# Values estimated by a neural network for real and hypothetical materials

palladium indium antimonide (Pd<sub>2</sub>InSb) (P-6m2), (0001) facet; ML-r2SCAN meta-GGA; work function 4.38 eV
IrCuZn<sub>6</sub> intermetallic (P4/mmm), (001) facet; ML-r2SCAN meta-GGA; work function 4.16 eV
Ac<sub>10</sub>N<sub>9</sub>H (P4/m), (121) facet; ML-r²SCAN+rVV10; work function 2.05 eV
OsPdTi<sub>2</sub> intermetallic (P4/mmm), (111) facet; ML-r2SCAN meta-GGA; work function 4.30 eV